Every entry in this file is a machine-learned estimate of what the listed functional would return, not a calculated or measured result. Some random noise has been added.

The ML-estimated r2SCAN prediction for the relaxed film-substrate work of separation of Pd(111) on SiO2(101) (α-cristobalite structure) with an amount of B equivalent to 0.58 ML between them (remark: not checked against measurements) is about 0.0 J/m2.
The pair binding strength (energy by which the neutral pair lies below its separate neutral constituents) that ML-estimated HSE06 assigns to interstitial Ta and Bi on the N sublattice in adjacent positions in the BN (F-43m) lattice is 0.65 eV.
Question: For a complex of interstitial Al and the Si-on-Hf substitution at nearest-neighbour separation in Hf0.5Zr0.5O2 in hafnia's polar orthorhombic form, with Hf and Zr in alternate (001) planes (remark: all defects neutral), what is the binding energy in ML-estimated HSE06? Answer: 2.3 eV.
System: a layer of TiN(001) on a substrate of HfSi(111) (FeB structure) with F at 8.3 atoms per nm² sandwiched between them (remark: not checked against measurements); functional: ML-estimated r2SCAN; relaxed adhesion energy (work per area to split the interface, minimized over which surface keeps the impurity): 0.8 J/m².
For the segregation energy (minimum dopant energy over interface sites minus its energy within the semiconductor) of B on a host lattice site at an interface site in the K (bcc)/Si(111) stack (remark: an idealized interface), ML-estimated r2SCAN yields about 0.1 eV.
ML-estimated r2SCAN predicts the segregation energy (dopant energy at the best interface site minus that inside the semiconductor) for a single Pd interstitial at the interface of TiB2 (AlB2 type) on Si(111) (remark: an idealized interface) to be -1.57 eV.
The value we adopt for the ML-estimated r2SCAN+rVV10 relaxed work of separation (cost per unit area of detaching the film, with the impurity on the more favourable face) of TiN(001) deposited over P at 3.8 atoms per nm² on fluorite-type ThO2(110) (remark: this method failed a lab check: a work of adhesion's change between two substrates) is about 0.9 J/m2.
For a cluster of three Bi and one Ga substituted next to a vacancy in silicon, ML-estimated HSE06 gives the vacancy-dopant cluster binding energy (amount by which the neutral cluster lies below all its isolated neutral parts) as 6.4 eV.
Here the energy of segregation (dopant at the optimal interface site minus dopant in the semiconductor) for the TaSn2 (relaxed from COD 1527604)/SiGe(001) interface with Be on a host lattice site (remark: an idealized interface) is given by ML-estimated r2SCAN as -1.22 eV.
According to ML-estimated HSE06, the interstitial trapping energy (energy before capture minus energy after, neutral charge states throughout) for a single Sc interstitial held at the B2V complex in Si equals 3.7 eV.
With ML-estimated HSE06, the attachment energy (one extra neutral interstitial joining a neutral cluster, positive if bound) for the vacancy-centred Ga2V cluster in Si (Fd-3m) with an interstitial Ta atom attached is 2.6 eV.
Turning to a layer of Cr(110) on a substrate of Na2O(111) (antifluorite structure) with O at 7.7 atoms per nm² sandwiched between them (remark: this method failed a lab check: a work of adhesion's change between two substrates), the ML-estimated r2SCAN+rVV10 relaxed film-substrate work of separation amounts to about 0.79 J/m2.
For Ta(110) on TiSi2(010) (C54 structure) with O impurities at 8.4e14 cm⁻² where the two meet (remark: not checked against measurements), the work of separation (relaxed, with the impurity staying on whichever surface gives the lower energy) expected from ML-estimated r2SCAN is 1.6 J/m2.
Applied to the vacancy-centred S2C2V cluster in Si, ML-estimated HSE06 gives the total binding energy (energy released on assembling the neutral cluster from isolated neutral defects) as 7.1 eV.
Method: ML-estimated r2SCAN; property: interface segregation energy (lowest-energy interface site minus semiconductor bulk site); structure: interstitial Cu placed at the TaRh3-on-Si(110) interface (remark: an idealized interface); value: about -1.4 eV.
The table lists the ML-estimated r2SCAN separation energy per unit area (after relaxation, impurity kept on the side that minimizes the energy) for the Nb(110)-on-Nb2O5(111) (B-type pentoxide structure) interface carrying Cr at 7.9 atoms per nm² (remark: not checked against measurements) as about 2.1 J/m².
The ML-estimated r2SCAN number for the segregation energy of one Se atom in place of a host Si atom at the buried interface of Ta3Sn (relaxed from COD 4123983)-covered Si(111) (remark: an idealized interface) is -2.25 eV.
Evaluating the pair dissociation energy (energy needed to split the neutral pair into isolated neutral defects) for the nearest-neighbour configuration of Sb on the C sublattice and Ge substituting for Si in SiC (F-43m) with ML-estimated HSE06 gives 0.9 eV.
